formula	symmetry	system	theory	remark	result
orthorhombic AlBaKSbAs	Pnma	(001) surface plane	ML-r2SCAN+rVV10	-	IP 2.31 eV
monoclinic MoS4	P2/m	Vac_{S} migration, ion charge: -2, path: the easiest	ML-HSE06 on a learned potential's paths	-	E_mig 0.77 eV
Sc	P63/mmc	dilute Sn solute	ML-r2SCAN	-	solution energy E_sol (elemental solute reference) -1.77 eV
amorphous Si0.82Ti0.18O2	-	-	ML-r2SCAN	a learned potential made the glass	predicted bandgap energy with band tails included 3.85 eV